compound; symmetry; system; theory; remark; result
Sc2Zr2TaNbO12; No. 3; -; ML-PBE0; -; high-frequency dielectric constant 4.47
TbMn2Sb4PO16; No. 162; -; ML-r²SCAN; 4f levels left out; predicted electronic band gap 1.76 eV
β-(Al0.75In0.25)2O3–β-(Al0.375Ga0.625)2O3 heterointerface, pseudomorphic on β-Al0.5In0.5GaO3(010); -; -; an ML model of a dielectric-dependent hybrid with spin–orbit coupling; this method failed a lab check; E_c(β-Al0.75Ga1.25O3) - E_c(β-Al1.5In0.5O3) -0.14 eV
TiVSe4; C2/m; -; ML-r2SCAN, quasi-harmonic to first order; -; average linear CTE at 300 K (r2SCAN) 17.9 10⁻⁶/K
In0.54Ta0.42Al0.04O1.92 glass; -; -; ML-r2SCAN+rVV10; a learned potential made the glass; energy of formation from the elements -2.48 eV per atom
BeSn(PO4)2; No. 5; O_i center, at the allowed chemical potentials that minimize its formation energy; ML-r2SCAN with HSE06 band edges; further charges may be stable; E_form (E_F at midgap) 3.56 eV
NaBaHfTaO6; No. 7; -; ML-r²SCAN; -; incompressibility 158 GPa
LaW6Te8; No. 148; -; ML-r²SCAN; -; shear modulus G 35.0 GPa
Ta3N5(011)–Ga(010) interface; -; -; ML-r2SCAN+rVV10; this method failed a lab check; work of separation 1.23 J m⁻²
RbNbN2; No. 61; interstitial niobium diffusion, ion charge: 2, path: the easiest; ML-r2SCAN on a learned potential's paths; -; E_mig 1.36 eV
Li2CdSiSAs3; Cm; -; ML-HSE06 with spin-orbit coupling where it matters, averaged at 300 K, over all directions; -; ⟨m_h*⟩ (HSE06) 0.58 m_0
LaYB2S2O4; Cc; -; ML-r²SCAN; without LO-TO splitting; highest optical phonon frequency at Γ 1521 cm⁻¹